Estimates for ideal, clean interfaces

* P-3m1 ZrSe2(0001) on C2221 Y3TaO7(110): ML-r²SCAN+rVV10 work of separation 0.5 J/m²
* tetragonal dizirconium silicide (101) on an orthorhombic nickel monosilicide (001) substrate: ML-r²SCAN+rVV10 work of separation 3.8 J/m²
* cubic MgSe₂(100) on a cubic potassium chloride (100) substrate: ML-r²SCAN+rVV10 work of separation 0.3 J/m²
* CsCl-type VTc(100) on a cubic YPt₃(111) substrate: ML-r²SCAN+rVV10 work of separation 4.4 J/m²
* iridium(001)/hafnium carbide (001) stack: ML-r²SCAN+rVV10 (remark: this method has passed no lab check, and failed one on pairs that react) work of separation 4.1 J/m²
* tetragonal MnIr(110) on an orthorhombic Y₄C₅(100) substrate: ML-r²SCAN+rVV10 work of separation 2.4 J/m²
* hexagonal tantalum disilicide (101̄1) on a MAX-phase Zr₂InN(101̄0) substrate: ML-r²SCAN+rVV10 work of separation 1.9 J/m²
* body-centered cubic molybdenum(110) on a cubic SrHg(100) substrate: ML-r²SCAN+rVV10 work of separation 2.5 J/m²
* cubic magnesium germanide (110) on a cubic rubidium chloride (110) substrate: ML-r²SCAN+rVV10 work of separation 0.6 J/m²
* Zr(0001) on C-ended W2C(110) (ζ-Fe2N structure): ML-r²SCAN+rVV10 (remark: this method has passed no lab check, and failed one on pairs that react) work of separation 5 J/m²
* Fm-3m Rh2P(100) on I-4m2 KGa3(112): ML-r²SCAN+rVV10 (remark: this method failed a lab check: work of separation) work of separation 3.5 J/m²
* face-centered cubic palladium(110) on a 3C-Ag(100) substrate: ML-r²SCAN+rVV10 work of separation 2.7 J/m²
* lead(001)/magnesium oxide (001) stack: ML-r²SCAN+rVV10 (remark: this method failed a lab check: a work of adhesion's change between two substrates) work of separation 0.4 J/m²
* Im-3m V(100) on I41md NbP(001): ML-r²SCAN+rVV10 work of separation 4.6 J/m²
* Cr(110) on La2SiO5(100) (X1 oxyorthosilicate structure): ML-r²SCAN+rVV10 (remark: this method failed a lab check: a work of adhesion's change between two substrates) work of separation 1.4 J/m²
* Im-3m Ta(110) on P42/mnm IrO2(110): ML-r²SCAN+rVV10 work of separation 5.1 J/m²
* Im-3m Nb(110) on P-4m2 InGaP2(100) [zincblende (110)]: ML-r²SCAN+rVV10 (remark: this method failed a lab check: work of separation) work of separation 2.8 J/m²
* P63/mmc Ti2GaN(0001) on Fm-3m Mg2Ge(110): ML-r²SCAN+rVV10 (remark: this method failed a lab check: work of separation) work of separation 2.8 J/m²
* cubic lead fluoride (110) on a tetragonal KGa₃(112) substrate: ML-r²SCAN+rVV10 work of separation 0.5 J/m²
* orthorhombic BaAg₂(011) on an orthorhombic calcium hydride (001) substrate: ML-r²SCAN+rVV10 (remark: this method failed a lab check: work of separation) work of separation 1.1 J/m²
* tetragonal molybdenum disilicide (001) on a post-perovskite CaPtO₃(011) substrate: ML-r²SCAN+rVV10 (remark: this method failed a lab check: work of separation) work of separation 4.2 J/m²
* P213 PdGa(110) on R3m NiS(11-20): ML-r²SCAN+rVV10 work of separation 1.5 J/m²
* monoclinic cobalt monogermanide (001) on a pyrite-type palladium diarsenide (100) substrate: ML-r²SCAN+rVV10 work of separation 2.5 J/m²
* tetragonal gold(I) iodide (001) on a hexagonal molybdenum disulfide (0001) substrate: ML-r²SCAN+rVV10 work of separation 0.2 J/m²